Machine-learning estimates, not calculations

When S occupying one O site immediately neighbouring the C interstitial in HfZrO4 (Pc) (an ordered alloy) is calculated with estimated HSE06, the charge-neutral pair binding energy is 0.71 eV.
We ran estimated HSE06 on the nearest-neighbour configuration of Mg occupying one Mo site and a vacancy on the S sublattice in bulk 2H-MoS2 and found that its pair binding energy at total charge 0 is 1.57 eV.
We ran surrogate HSE06 on one Te atom in place of a host O atom and the K interstitial side by side in alpha-quartz SiO2 and found that its binding energy, neutral complex from neutral partners is 1.46 eV.
We ran ML-predicted HSE06 on a complex of a copper interstitial and an oxygen atom at an interstitial site in wurtzite GaN and found that its binding energy when E_F lies at the conduction band's bottom is 1.44 eV.
When the Ba_Zr-Ga_Zr complex in monoclinic ZrO2 (P21/c) is calculated with ML-HSE06, the binding energy with the Fermi level at the conduction band's bottom is 0.41 eV.
When Sr on the Al sublattice as a nearest neighbour of one C atom in place of a host As atom in zinc-blende AlAs is calculated with estimated HSE06, the pair binding energy (C_As(-1) + Sr_Al(0) → C_As–Sr_Al(-1)) is 0.55 eV.
We ran ML-HSE06 on Sc substituting for Si as a nearest neighbour of substitutional In on the Si site in zircon-type HfSiO4 and found that its complex binding energy for total charge +1 is 0.44 eV.
We ran surrogate HSE06 on K on Ge's site next to Si on Ge's site in rutile GeO2 and found that its binding energy at E_F = the valence band's top is 0.61 eV.
We ran ML-predicted HSE06 on O on Al's site next to Sn on Al's site in alpha-Al2O3 (R-3c) and found that its binding energy for O_Al(+1) + Sn_Al(+1) → O_Al–Sn_Al(+2) is 0.22 eV.
When In on W's site next to Nb on W's site in bulk 2H-WSe2 is calculated with surrogate HSE06, the charge-conserving binding energy for In_W(-2) + Nb_W(-1) → In_W–Nb_W(-3) is -0.93 eV.
We ran ML-HSE06 on interstitial hydrogen paired with an extra, interstitial manganese atom in monoclinic HfO2 and found that its neutral-state association energy is 2.13 eV.
When substitutional arsenic on the tin sublattice paired with an yttrium atom occupying a tin site in alpha-SnO is calculated with ML-predicted HSE06, the binding energy (positive if they attract) (Fermi level at mid-gap) is 0.2 eV.
When substitutional Ca on the In sublattice beside As substituting for O in bixbyite In2O3 is calculated with ML-estimated HSE06, the binding energy for As_O(+3) + Ca_In(-1) → As_O–Ca_In(+2) is 1.9 eV.
We ran ML-predicted HSE06 on the C_O-Cr_i pair in Si2N2O (Cmc21) and found that its binding energy (attraction positive) for C_O(-1) + Cr_i(+1) → C_O–Cr_i(0) is 2.52 eV.
When the Al_B-Cd_B pair in cubic BAs (F-43m) is calculated with ML-HSE06, the binding energy for E_F pinned at mid-gap is -0.09 eV.
When a complex of Ti occupying one Al site and Ag on the Al sublattice at nearest-neighbour separation in wurtzite AlN (P63mc) is calculated with ML-estimated HSE06, the binding energy (positive if they attract) (Ag_Al(-2) + Ti_Al(0) → Ag_Al–Ti_Al(-2)) is 0.26 eV.
When P on Ge's site next to interstitial Fe in Ge-I is calculated with ML-predicted HSE06, the binding energy of the +2 complex is -0.27 eV.
When substitutional In on the Zr site in the first coordination shell of P occupying one Si site in ZrSiO4 (I41/amd) is calculated with ML-predicted HSE06, the binding energy (attraction positive) for In_Zr(-1) + P_Si(-1) → In_Zr–P_Si(-2) is -0.04 eV.
We ran estimated HSE06 on a vacant O site as a nearest neighbour of Nb substituting for Sc in cubic Sc2O3 (Ia-3) and found that its energy gain upon Nb_Sc(+1) + v_O(0) → Nb_Sc–v_O(+1) is 0.65 eV.
When a single Se atom replacing O in the first coordination shell of the H_i defect in rhombohedral LaAlO3 is calculated with ML-HSE06, the E_B (neutral) is 0.31 eV.
When a La_In substitution paired with an extra, interstitial Cl atom in zinc-blende InP is calculated with surrogate HSE06, the binding energy (positive if they attract) (La_In(0) + Cl_i(-1) → La_In–Cl_i(-1)) is 0.32 eV.
We ran estimated HSE06 on a complex of the Fe-on-Ga substitution and La at a site normally held by Ga at nearest-neighbour separation in zinc-blende GaSb and found that its binding energy at E_F = mid-gap is 0.09 eV.
When Ta on Ga's site next to Ti on Ga's site in InGaZnO4 (P2/m) (an ordered alloy) is calculated with ML-HSE06, the binding energy for Ta_Ga(+2) + Ti_Ga(+1) → Ta_Ga–Ti_Ga(+3) is -0.45 eV.
When interstitial Li next to interstitial N in silicon is calculated with surrogate HSE06, the binding energy of the complex formed via Li_i(+1) + N_i(0) → Li_i–N_i(+1) is 0.68 eV.
We ran estimated HSE06 on the first-neighbour pair formed by Ge at a site normally held by Sn and C on the O sublattice in rutile SnO2 (P42/mnm) and found that its binding energy with pair and constituents neutral is 0.92 eV.
When the O_C-Mn_i complex in 4H-SiC is calculated with surrogate HSE06, the binding energy associated with O_C(0) + Mn_i(0) → O_C–Mn_i(0) is 1.75 eV.
We ran estimated HSE06 on the C_Si-Mg_Si pair in β-Si3N4 and found that its stabilization energy of the pair in C_Si(0) + Mg_Si(0) → C_Si–Mg_Si(0) is 1.6 eV.
We ran estimated HSE06 on the Ga_B-Ni_i pair in h-BN (P63/mmc) and found that its complex binding energy, Ga_B(0) + Ni_i(+1) → Ga_B–Ni_i(+1) is 0.63 eV.
We ran ML-predicted HSE06 on a single C atom replacing Si directly beside the Al_Ge substitutional defect in zinc-blende SiGe (F-43m) (an ordered alloy) and found that its fixed-charge binding energy for Al_Ge(-1) + C_Si(0) → Al_Ge–C_Si(-1) is 0.38 eV.
When one Sb atom in place of a host Ga atom paired with a vacancy left by a missing As atom at nearest-neighbour distance in zinc-blende GaAs is calculated with ML-HSE06, the association energy for Sb_Ga(+2) + v_As(-1) → Sb_Ga–v_As(+1) is 1.49 eV.
When a nearest-neighbor pair of an extra, interstitial N atom and a Ga_i interstitial in β-Ga2O3 is calculated with ML-HSE06, the energy gain upon Ga_i(+3) + N_i(-1) → Ga_i–N_i(+2) is 2.5 eV.
When a vacancy on the Ti site paired with interstitial Li in rutile TiO2 is calculated with ML-HSE06, the pair binding energy at total charge +1 is 0.65 eV.